Machine-learning estimates, not calculations

1. film of Pb(111) on trigonal boria-structured B₂O₃(011̄1): ML-estimated r2SCAN+rVV10 (remark: this method failed a lab check: a work of adhesion's change between two substrates) ideal work of separation 0.27 J/m²
2. wurtz-stannite Cu₂ZnSiS₄(110) with an orthorhombic AuSn₄(001) overlayer: ML-estimated r2SCAN+rVV10 (remark: this method failed a lab check: work of separation) ideal work of separation 0.4 J/m²